# Estimates from a network trained on simulations for materials that may not exist (not simulated directly)

When SrMg2Ti2O7 [Imm2] is calculated with ML-DFT-HSE06, the predicted band gap is 3.83 eV. When La2NHTe [I-4m2] is calculated with ML-DFT-HSE06, the predicted band gap is 1.88 eV. We ran ML-DFT-HSE06 on WMoSe2S2 [P-6m2] and found that its predicted band gap is 1.14 eV. We ran ML-DFT-HSE06 on Ho2Pa3BiO12 [I41/amd] (remark: 4f levels left out) and found that its predicted band gap is 3.93 eV. We ran ML-DFT-HSE06 on Pa2Co5Mo7N14 [P-31m] and found that its predicted band gap is 0.00 eV. When Na6Mn4Os5F35 [P213] is calculated with ML-DFT-HSE06, the predicted band gap is 2.18 eV. When Ba3SnGa10O20 [Pm] is calculated with ML-DFT-HSE06, the predicted band gap is 4.53 eV. We ran ML-DFT-HSE06 on Sr4HfSnGe2O12 [P3221] and found that its predicted band gap is 4.70 eV. When La6Nb2SnPS6 [P4mm] is calculated with ML-DFT-HSE06, the predicted band gap is 0.00 eV. When Be3WN3 [Cmcm] is calculated with ML-DFT-HSE06, the predicted band gap is 0.14 eV. We ran ML-GW (G0W0@r2SCAN) on La3MgAlSe7 [P63] and found that its predicted band gap is 3.46 eV. We ran ML-DFT-HSE06 on Ag6ZnSn2 [Cmmm] and found that its predicted band gap is 0.00 eV. When Ca3MgSi2 [P21/m] is calculated with ML-DFT-HSE06, the predicted band gap is 0.30 eV. We ran ML-DFT-HSE06 on C28H24Ba6 [P-1] and found that its predicted band gap is 2.94 eV. We ran ML-DFT-HSE06 on Rb3Au2Br [C2/m] and found that its predicted band gap is 2.77 eV. We ran ML-HSE06 with spin-orbit coupling on LaAl3(BO3)3(OH)3 [R3] and found that its predicted band gap is 7.38 eV. We ran ML-DFT-HSE06 on Ba12Te3SeS2O6 [P-4m2] and found that its predicted band gap is 2.54 eV. When Rb2PuI4F2 [C2/m] is calculated with ML-DFT-HSE06, the predicted band gap is 1.45 eV. We ran ML-DFT-HSE06 on Rb2Na2SnMoP2O12 [P-3] and found that its predicted band gap is 3.89 eV. We ran ML-DFT-HSE06 on MgRu4Ge3 [P4/mmm] and found that its predicted band gap is 0.00 eV. We ran ML-DFT-HSE06 on Zn2GeS4 [P-3m1] and found that its predicted band gap is 1.05 eV. When MgI2·2H2O [C2/m] is calculated with ML-DFT-HSE06, the predicted band gap is 4.81 eV. We ran ML-DFT-HSE06 on Hf3Sc14I4Cl18 [Pm] and found that its predicted band gap is 0.46 eV. We ran ML-DFT-HSE06 on Sr3In2P4 [Pnnm] and found that its predicted band gap is 1.30 eV. When As2SO8 [P21/c] is calculated with ML-DFT-HSE06, the predicted band gap is 3.83 eV. We ran ML-DFT-HSE06 on KCaNpBr6 [P-31c] and found that its predicted band gap is 3.93 eV. When BaAgOF [P4/nmm] is calculated with ML-DFT-HSE06, the predicted band gap is 2.10 eV. We ran ML-DFT-HSE06 on YNbF6 [P42/mcm] and found that its predicted band gap is 2.10 eV. We ran ML-G0W0 with spin-orbit coupling on Tl6GaTeI5Br2 [P-1] and found that its predicted band gap is 2.57 eV. When Ca5AlPb3 [P63/mcm] is calculated with ML-DFT-HSE06, the predicted band gap is 0.00 eV. When Tm2Ga2Se3S3 [Cc] is calculated with ML-GW (G0W0@r2SCAN) (remark: 4f levels left out), the predicted band gap is 3.38 eV. We ran ML-DFT-HSE06 on NaIO3 [R3m] and found that its predicted band gap is 4.17 eV.